melt-quenched amorphous HfO2/P2O5-doped TiO2 (16.7 mol% HfO2 and 4.2 mol% P2O5) by ML-r2SCAN with HSE06's shift (remark: a learned potential made the glass; this method failed a lab check) → refractive index at 633 nm 2.275
melt-quenched amorphous ZrO2-SiO2-K2O (molar ratio 52.7:37.4:9.9) by ML-r2SCAN with HSE06's shift (remark: a learned potential made the glass; this method failed a lab check) → refractive index at 633 nm 1.807
melt-quenched amorphous La2O3-BaO (molar ratio 46:54) by ML-r2SCAN with HSE06's shift (remark: a learned potential made the glass; this method failed a lab check) → refractive index at 633 nm 2.016
melt-quenched amorphous La2O3/SiO2-doped HfO2 (4.2 mol% La2O3 and 3.1 mol% SiO2) by ML-r2SCAN with HSE06's shift (remark: a learned potential made the glass; this method failed a lab check) → refractive index at 633 nm 2.071
amorphous Si75Sr25 oxide by ML-r2SCAN with HSE06's shift (remark: a learned potential made the glass; this method failed a lab check) → refractive index at 633 nm 1.553
melt-quenched amorphous W0.62Al0.38O1.04N0.92 by ML-r2SCAN with HSE06's shift (remark: a learned potential made the glass; this method failed a lab check) → refractive index at 633 nm 2.295
melt-quenched amorphous Si0.84Sr0.16O1.04N0.53 by ML-r2SCAN with HSE06's shift (remark: a learned potential made the glass; this method failed a lab check) → refractive index at 633 nm 1.697
amorphous Al77Si14B9 oxide by ML-r2SCAN with HSE06's shift (remark: a learned potential made the glass; this method failed a lab check) → refractive index at 633 nm 1.634
amorphous Te84Hf16 oxide by ML-r2SCAN with HSE06's shift (remark: a learned potential made the glass; this method failed a lab check) → refractive index at 633 nm 2.140
melt-quenched amorphous Ta2O5-doped Al2O3 (10 mol% Ta2O5) by ML-r2SCAN with HSE06's shift (remark: a learned potential made the glass; this method failed a lab check) → refractive index at 633 nm 1.740
melt-quenched amorphous ZrO2-Ta2O5-BaO-Nb2O5 (molar ratio 67.9:19.8:8.6:3.7) by ML-r2SCAN with HSE06's shift (remark: a learned potential made the glass; this method failed a lab check) → refractive index at 633 nm 2.136
melt-quenched amorphous La2O3-MgO-TiO2-Y2O3 (molar ratio 39.3:31.4:25.7:3.6) by ML-r2SCAN with HSE06's shift (remark: a learned potential made the glass; this method failed a lab check) → refractive index at 633 nm 2.052
amorphous Si49Al46Mg5 oxide by ML-r2SCAN with HSE06's shift (remark: a learned potential made the glass; this method failed a lab check) → refractive index at 633 nm 1.556
melt-quenched amorphous SrO-Nb2O5 (molar ratio 73.4:26.6) by ML-r2SCAN with HSE06's shift (remark: a learned potential made the glass; this method failed a lab check) → refractive index at 633 nm 1.896
amorphous Al37Mg36Ga27 oxide by ML-r2SCAN with HSE06's shift (remark: a learned potential made the glass; this method failed a lab check) → refractive index at 633 nm 1.720
amorphous In65Al35 oxide by ML-r2SCAN with HSE06's shift (remark: a learned potential made the glass; this method failed a lab check) → refractive index at 633 nm 1.963
melt-quenched amorphous SiO2-HfO2-B2O3-GeO2 (molar ratio 46.4:44.3:3.1:6.2) by ML-r2SCAN with HSE06's shift (remark: a learned potential made the glass; this method failed a lab check) → refractive index at 633 nm 1.732
melt-quenched amorphous Al0.94La0.06O0.7N0.53 by ML-r2SCAN with HSE06's shift (remark: a learned potential made the glass; this method failed a lab check) → refractive index at 633 nm 1.897
melt-quenched amorphous Si0.62Ca0.38O0.65N0.65 by ML-r2SCAN with HSE06's shift (remark: a learned potential made the glass; this method failed a lab check) → refractive index at 633 nm 1.843
melt-quenched amorphous Co55Si36N9 (2.065 g/cc) by ML-r2SCAN with HSE06's shift (remark: a learned potential made the glass; this method failed a lab check) → refractive index at 633 nm 2.429
melt-quenched amorphous ZrO2-Ta2O5-SiO2-Nb2O5 (molar ratio 61:27.3:9.1:2.6) by ML-r2SCAN with HSE06's shift (remark: a learned potential made the glass; this method failed a lab check) → refractive index at 633 nm 2.111
amorphous Si57B31Al12 oxynitride with 33% N by ML-r2SCAN with HSE06's shift (remark: a learned potential made the glass; this method failed a lab check) → refractive index at 633 nm 1.647
melt-quenched amorphous In2O3-Ga2O3-P2O5-HfO2 (molar ratio 24.4:24.4:19.3:31.9) by ML-r2SCAN with HSE06's shift (remark: a learned potential made the glass; this method failed a lab check) → refractive index at 633 nm 1.861
melt-quenched amorphous Ti0.93B0.07O0.22N1.16 by ML-r2SCAN with HSE06's shift (remark: a learned potential made the glass; this method failed a lab check) → refractive index at 633 nm 2.86
melt-quenched amorphous SiO2-Lu2O3-Y2O3-La2O3 (molar ratio 81.7:8.9:6.5:3) by ML-r2SCAN with HSE06's shift (remark: a learned potential made the glass; this method failed a lab check) → refractive index at 633 nm 1.640
melt-quenched amorphous Si0.81B0.19O0.54N0.91 by ML-r2SCAN with HSE06's shift (remark: a learned potential made the glass; this method failed a lab check) → refractive index at 633 nm 1.824
melt-quenched amorphous SiO2-Li2O-Al2O3 (molar ratio 81:11.3:7.7) by ML-r2SCAN with HSE06's shift (remark: a learned potential made the glass; this method failed a lab check) → refractive index at 633 nm 1.503
melt-quenched amorphous Si0.53Bi0.47O1.09N0.45 by ML-r2SCAN with HSE06's shift (remark: a learned potential made the glass; this method failed a lab check) → refractive index at 633 nm 2.111
amorphous Y77Cu18Mg5 oxide by ML-r2SCAN with HSE06's shift (remark: a learned potential made the glass; this method failed a lab check) → refractive index at 633 nm 2.014
amorphous Zn59Ag20Sn11Ga10 oxide by ML-r2SCAN with HSE06's shift (remark: a learned potential made the glass; this method failed a lab check) → refractive index at 633 nm 2.153
melt-quenched amorphous TiO2-SiO2 (40 mol% SiO2, balance TiO2) by ML-r2SCAN with HSE06's shift (remark: a learned potential made the glass; this method failed a lab check) → refractive index at 633 nm 1.951
melt-quenched amorphous Si0.42B0.23Al0.22La0.13O1.29N0.28 by ML-r2SCAN with HSE06's shift (remark: a learned potential made the glass; this method failed a lab check) → refractive index at 633 nm 1.694